Provenance: each value below was estimated by a machine-learned model emulating the named method, and none was calculated or measured. Some random noise has been added.

The Eb (positive means attraction) for neutral defects obtained with estimated HSE06 hybrid DFT for interstitial Na next to interstitial Pt in ceria (CeO2) (Fm-3m) is 1.1 eV.
Evaluating the Eb for neutral defects (> 0 is attractive) for the (Ti_i–H_i) defect complex in indium phosphide (InP) with estimated HSE06 hybrid DFT gives 1.6 eV.
We report the estimated HSE06 hybrid DFT binding energy (> 0 is attractive) for neutral pair from neutral constituents for Au on Si's site next to B on Si's site in beta-Si3N4 (P63/m) as about 1.87 eV.
With estimated HSE06 hybrid DFT, the complex binding energy for neutral pair from neutral constituents (positive means attraction) for Sb_Zn-V_Zn in ZnSe (zinc selenide) is 3.2 eV.
The value we adopt for the estimated HSE06 hybrid DFT complex binding energy (energy cost of separating the pair) for neutral defects of Bi(P)-Ga(In) in ZB InP is about 0.3 eV.
For interstitial Al next to interstitial Co in 2H-MoS2 (P63/mmc), we find the estimated HSE06 hybrid DFT binding energy (neutral defects, isolated defects minus complex) to be 0.9 eV.
This section concerns Sb on O's site next to interstitial Ru in anatase TiO2 (I41/amd), whose binding energy (positive if they attract) (between neutral defects) in estimated HSE06 hybrid DFT is 1.90 eV.
According to estimated HSE06 hybrid DFT, the binding energy E<sub>b</sub> (neutral defects, positive if bound) for Sn substituting for Hf complexed with W substituting for Hf in tetragonal HfSiO<sub>4</sub> (I4<sub>1</sub>/amd, No. 141) equals 1.0 eV.
The estimated HSE06 hybrid DFT prediction for the E_bind for neutral defects (positive if bound) of a complex of substitutional carbon on the oxygen site and interstitial vanadium in anatase TiO2 is about 4.39 eV.
Estimated HSE06 hybrid DFT predicts the binding energy of the complex (energy cost of separating the pair) for neutral defects for a defect pair of Mg on a lattice site and a Hf interstitial (Mg_{C}–Hf_{i}) in cubic diamond (carbon) to be 8.9 eV.
Within estimated HSE06 hybrid DFT, the pair binding energy for neutral defects (positive = bound) for the yttrium–vacancy complex (Y_Si–V_C) in 4H-SiC comes to about 4.49 eV.
The estimated HSE06 hybrid DFT number for the E_bind for neutral pair from neutral constituents (energy cost of separating the pair) of a Hf dopant on an In site next to a H dopant on an O site in bixbyite indium oxide is about -0.3 eV.
According to estimated HSE06 hybrid DFT, the association energy (isolated defects minus complex) for neutral defects for the F–Sb complex (F_O–Sb_O) in cubic Sc2O3 (Ia-3) equals 2.6 eV.
Result for a substitutional Ga impurity at the Zn site neighboring a Ru interstitial defect (Ga_{Zn}–Ru_{i}) in zinc blende ZnS, estimated HSE06 hybrid DFT level, Eb (isolated defects minus complex) for neutral defects: 1.4 eV.
